crystal; method; remark; interfacial work of separation [J m⁻²]
rhombohedral Bi2GeTe4(0001)/tetragonal InGaP2(001) [zincblende (100)] junction; ML-r2SCAN+rVV10; this method failed a lab check; 0.4
Pm-3m Na3OCl(100) on P63cm YInO3(10-10); ML-r2SCAN+rVV10; this method failed a lab check; 1.6
body-centered tetragonal In(001)/rock-salt NdSb(100) junction; ML-r2SCAN+rVV10; this method failed a lab check; 0.9
orthorhombic SnS(100)/triclinic HfZrO4(001) [baddeleyite (001)] junction; ML-r2SCAN+rVV10; this method failed a lab check; 0.5
cementite-type Cr3C(001)/cubic CoGa(110) junction; ML-r2SCAN+rVV10; this method failed a lab check; 4.6
trigonal BaMg2Sb2(0001)/trigonal SrMg2As2(10-11) junction; ML-r2SCAN+rVV10; this method failed a lab check; 0.9
hexagonal NbSe2(0001)/cubic GaAs(111)B junction; ML-r2SCAN+rVV10; this method failed a lab check; 0.6
trigonal BaMg2Bi2(0001)/trigonal CaZn2P2(0001) junction; ML-r2SCAN+rVV10; this method failed a lab check; 0.9
orthorhombic KAs(001)/trigonal La2O3(0001) junction; ML-r2SCAN+rVV10; this method failed a lab check; 0.3
fluorite CaF2(111)/cubic AlP(110) junction; ML-r2SCAN+rVV10; this method failed a lab check; 1.1
fcc Al(100)/hexagonal LaGa2(10-12) junction; ML-r2SCAN+rVV10; this method failed a lab check; 2.0
Fm-3m NbN(100) on Pm-3m BaSnO3(100); ML-r2SCAN+rVV10; this method failed a lab check; 2.4
Fm-3m NbC(100) on F-43m HfPdSn(100); ML-r2SCAN+rVV10; this method failed a lab check; 2.0
cubic GaSb(110)/tetragonal NbP(001) junction, coincidence cell 3; ML-r2SCAN+rVV10; this method failed a lab check; 2.6
cubic CoSi(100)/monoclinic Ta2O5(100) junction; ML-r2SCAN+rVV10; this method failed a lab check; 1.2
rhombohedral BaNiF6(10-10)/pyrite-type RuSe2(100) junction; ML-r2SCAN+rVV10; this method failed a lab check; 0.9
orthorhombic Sr3Sn2O7(100)/rutile RuO2(110) junction, coincidence cell 2; ML-r2SCAN+rVV10; this method failed a lab check; 1.0
cubic SrTiO3(110)/cubic KBr(100) junction; ML-r2SCAN+rVV10; this method failed a lab check; 0.4
cubic ZrIr3(111)/α-B6O(10-11) junction; ML-r2SCAN+rVV10; this method failed a lab check; 4.2
fcc Pt(111)/hexagonal BeO(10-10) junction; ML-r2SCAN+rVV10; this method failed a lab check; 1.0
tetragonal Hf2Si(001)/hexagonal AlN(11-20) junction; ML-r2SCAN+rVV10; this method failed a lab check; 3.0
rutile RuO2(110)/rhombohedral HgIn(11-20) junction; ML-r2SCAN+rVV10; this method failed a lab check; 1.7
Fm-3m Pb(100) on R-3 ZnTiO3(0001); ML-r2SCAN+rVV10; this method failed a lab check; 0.7
MoSi2-type TaNi2(001)/cubic Si(100) junction, coincidence cell 2; ML-r2SCAN+rVV10; this method failed a lab check; 4.0
InSe(0001) (P-6m2)/cubic ZnS(110) junction; ML-r2SCAN+rVV10; this method failed a lab check; 0.2
trigonal BaMg2As2(0001)/orthorhombic PbCl2(001) junction; ML-r2SCAN+rVV10; this method failed a lab check; 0.6
R-3m Bi4Se3(0001) on P-4m2 InGaSb2(100) [zincblende (110)]; ML-r2SCAN+rVV10; this method failed a lab check; 0.3
orthorhombic TiSi(001)/tetragonal Ba4Sb2O(001) junction; ML-r2SCAN+rVV10; this method failed a lab check; 1.0
monoclinic SrNb2O6(101)/hexagonal YCuO2(11-20) junction; ML-r2SCAN+rVV10; this method failed a lab check; 1.3
cubic AlP(110)/α-Ti3AlC2(0001) junction; ML-r2SCAN+rVV10; this method failed a lab check; 3.2
cubic LaTe(100)/SiO2(100) (P4_12_12) junction; ML-r2SCAN+rVV10; this method failed a lab check; 2.2
rock-salt KI(110)/cubic SnF3(100) junction; ML-r2SCAN+rVV10; this method failed a lab check; 0.4